Li2Ba3CuAs3 [Cmcm]
functional: ML-r²SCAN+rVV10
predicted least direct gap: 0.8 eV